ML-r²SCAN+rVV10 gives Ga12NiGe4H6N10 (space group P2/m) a density of states effective mass of holes of 3.00 m_0. ML-r²SCAN+rVV10 predicts that C4H9BrNO3P (space group P212121) has a density of states effective mass of holes of 13.2 m_0. ML-r²SCAN+rVV10 predicts that C20H28CuI10O8 (space group P-1) has a density of states effective mass of holes of 5.5 m_0. ML-DFT (r2SCAN) gives AcPdSeO6 (space group P-31c) a density of states effective mass of holes of 11.8 m_0. ML-DFT (r2SCAN) gives Na4Y3ScS8 (space group R-3m) a density of states effective mass of holes of 2.05 m_0. ML-r²SCAN+U gives K3Ba2UO6 (space group C2/m) a density of states effective mass of holes of 21.6 m_0. ML-r²SCAN+rVV10 gives AcSe4Br (space group P-1) a density of states effective mass of holes of 1.89 m_0. ML-DFT (r2SCAN) gives Ca7(HPO4)4(PO4)2 (space group P-1) a density of states effective mass of holes of 12.2 m_0. ML-r²SCAN+rVV10 predicts that Ba2P2TeO9 (space group Ccce) has a density of states effective mass of holes of 8.1 m_0. ML-DFT (r2SCAN) predicts that Ba3Dy3BW3O18 (space group P4/nmm) has a density of states effective mass of holes of 7.0 m_0. ML-DFT (r2SCAN) gives RaFeOSe (space group Pnma) a density of states effective mass of holes of 14.8 m_0. ML-DFT (r2SCAN) gives Hg3OCl4 (space group P213) a density of states effective mass of holes of 9.4 m_0.